ML estimates for materials that may not exist

Q: What does ML-r2SCAN meta-GGA give for a neutral O vacancy in ZnSnO3 (space group Pnma) (O-rich)?
A: The defect formation energy is 4.23 eV.

Q: What does ML-r2SCAN+rVV10 give for a neutral vacant Te site in Na2Mg2SiTe (space group R-3m) (Te-rich)?
A: The defect formation energy is 3.93 eV.

Task: estimate the ML-r2SCAN meta-GGA result for a neutral vacant F site in Ba2CoCu3F14 (space group C2/c) (F-rich).
Answer: defect formation energy 1.69 eV

Task: estimate the ML-r2SCAN meta-GGA result for a neutral vacant Ni site in Ni2V4GaSi5 (space group Pmn2_1) (Ni-rich).
Answer: defect formation energy 1.57 eV

Q: What does ML-r2SCAN meta-GGA give for a neutral vacant Sc site in L21 ScPd2Ga (Sc-rich)?
A: The defect formation energy is 2.30 eV.

Task: estimate the ML-r2SCAN meta-GGA result for a neutral vacant S site in Co4As3S5 (space group R3) (S-rich).
Answer: defect formation energy 2.68 eV

Q: What does ML-r2SCAN meta-GGA give for a neutral vacant Pb site in K3LiPb3O8 (space group R-3m) (Pb-rich)?
A: The defect formation energy is 6.45 eV.

Task: estimate the ML-r2SCAN meta-GGA result for a neutral vacant O site in KAg3O2 (space group Ibam) (O-rich).
Answer: defect formation energy 2.12 eV

Q: What does ML-r2SCAN meta-GGA give for a neutral vacant N site in Sc19Ti13N32 (space group R32) (N-rich)?
A: The defect formation energy is 3.48 eV.

Q: What does ML-r2SCAN meta-GGA give for a neutral N vacancy in Sc6P2N (space group P42/mnm) (N-rich)?
A: The defect formation energy is 4.60 eV.

Task: estimate the ML-r2SCAN meta-GGA result for a neutral vacant O site in Cu2Ta4O11 (space group C2/c) (O-rich).
Answer: defect formation energy 4.86 eV

Task: estimate the ML-r2SCAN meta-GGA result for a neutral vacant O site in InTa(P2O7)2 (space group Pna2_1) (O-rich).
Answer: defect formation energy 4.09 eV

Q: What does ML-r2SCAN meta-GGA give for a neutral vacant Fe site in Sc2Al3Fe3Pt3 (space group Amm2) (Fe-rich)?
A: The defect formation energy is 0.84 eV.

Q: What does ML-HSE06 hybrid DFT give for a neutral vacant O site in Al2Si2O7 (space group C2/c) (O-rich)?
A: The defect formation energy is 5.74 eV.

Task: estimate the ML-r2SCAN meta-GGA result for a neutral vacant O site in RaGa4O7 (space group P6_3/m) (O-rich).
Answer: defect formation energy 4.79 eV

Task: estimate the ML-r2SCAN meta-GGA result for a neutral Ti vacancy in Ti4MnBi2 (space group I4/mcm) (Ti-rich).
Answer: defect formation energy 1.75 eV

Task: estimate the ML-r2SCAN meta-GGA result for a neutral vacant O site in CuTiO3 (space group Pnma) (O-rich).
Answer: defect formation energy 2.85 eV

Task: estimate the ML-r2SCAN meta-GGA result for a neutral Zr vacancy in Ca2ZrSnO6 (space group Fm-3m) (Zr-rich).
Answer: defect formation energy 16.01 eV

Task: estimate the ML-r2SCAN meta-GGA result for a neutral vacant Ba site in Ba2Ti2Sb2OF2 (space group I4/mmm) (Ba-rich).
Answer: defect formation energy 4.35 eV

Q: What does ML-r2SCAN meta-GGA give for a neutral vacant Zn site in Ba2Sr3Zn3Ga2 (space group P2_1/m) (Zn-rich)?
A: The defect formation energy is 0.63 eV.

Task: estimate the ML-r2SCAN meta-GGA result for a neutral vacant Sb site in LiPtSb (space group P4_2/mmc) (Sb-rich).
Answer: defect formation energy 2.02 eV

Task: estimate the ML-r2SCAN+rVV10 result for a neutral vacant O site in HgAl4As4O (space group R3m) (O-rich).
Answer: defect formation energy 3.79 eV

Task: estimate the ML-HSE06 hybrid DFT result for a neutral vacant O site in C6H10CoN2O8 (space group C2/c) (O-rich).
Answer: defect formation energy 3.30 eV

Task: estimate the ML-r2SCAN meta-GGA result for a neutral Ru vacancy in ZnGaH6Ru (space group P-42m) (Ru-rich).
Answer: defect formation energy 0.95 eV

Q: What does ML-r2SCAN meta-GGA give for a neutral vacant Se site in Ca3Hg3Ge3AsSe9 (space group P2_1) (Se-rich)?
A: The defect formation energy is 1.14 eV.

Task: estimate the ML-r2SCAN+rVV10 result for a neutral S vacancy in Sc3InS6 (space group I41/amd) (S-rich).
Answer: defect formation energy 2.52 eV

Task: estimate the ML-r2SCAN meta-GGA result for a neutral Ge vacancy in AlSi3Ni35Ge21 (space group Pmc21) (Ge-rich).
Answer: defect formation energy 0.57 eV

Task: estimate the ML-r2SCAN meta-GGA result for a neutral vacant Hf site in Cs3La3HfS8 (space group R-3m) (Hf-rich).
Answer: defect formation energy 9.80 eV

Q: What does ML-r2SCAN+rVV10 give for a neutral vacant Y site in YAg3Te3 (space group R-3) (Y-rich)?
A: The defect formation energy is 5.61 eV.

Q: What does ML-r2SCAN meta-GGA give for a neutral vacant Ge site in ordered BaHf0.4Ti0.6GeO5 (space group P2_1/c) (Ge-rich)?
A: The defect formation energy is 8.52 eV.

Task: estimate the ML-r2SCAN+rVV10 result for a neutral Se vacancy in Cs2Pb2Se3 (space group Pnma) (Se-rich).
Answer: defect formation energy 2.43 eV

Task: estimate the ML-r2SCAN meta-GGA result for a neutral vacant Ga site in V9Ga15O32 (space group C2/m) (Ga-rich).
Answer: defect formation energy 0.75 eV